# Values estimated by a neural network for possibly hypothetical materials (not simulated directly)

* two-layer InOBr: ML-r2SCAN+rVV10 (remark: this method failed a lab check) W_sep 0.214 J m⁻²
* Au3Pt8Pd2Ta2Ba (Pmc21, no. 26): ML-r2SCAN compression modulus 173 GPa
* KAu2Cu2 (I4/mmm), (310) surface: ML-r2SCAN+rVV10 workfunction 3.41 eV
* a-Si0.64Al0.31Ca0.05O0.684N0.741: ML-r2SCAN with HSE06's shift (remark: a learned potential made the glass; this method failed a lab check) estimated optical band gap (Tauc) 5.09 eV
* Si with an amorphous B0.7Hf0.3ON0.43 overlayer: ML-r2SCAN with hybrid band edges (remark: a learned potential made the glass; this method failed a lab check) conduction-edge offset (B0.7Hf0.3O1N0.43 minus Si) 2.09 eV
* Bi4Te6S (010) (Pmn21, no. 31), from the bulk band edges: ML-HSE06 ionization potential 5.07 eV
* CuTl2Cl2F2 (Cmce, no. 64): ML-r2SCAN+rVV10 hole effective mass mp* 1.45 m_0
* ZrAl2SrO6 (C2/c, no. 15): ML-r2SCAN ΔEf -3.42 eV atom⁻¹